Estimates for ideal, clean interfaces

- hexagonal close-packed Os(10-10) on a TaN(10-10) (P-6m2) substrate: ML-r2SCAN+rVV10 work of separation 3.3 J/m^2
- cubic Pd3Sn(110) on an orthorhombic NiGe(001) substrate: ML-r2SCAN+rVV10 work of separation 3.2 J/m^2
- body-centered cubic Ta(110) on a palmierite-type Sr3V2O8(01-12) substrate: ML-r2SCAN+rVV10 (remark: this method failed a lab check: work of separation) work of separation 1.4 J/m^2
- β-Co(111) on a L12 NbRh3(110) substrate: ML-r2SCAN+rVV10 work of separation 4.1 J/m^2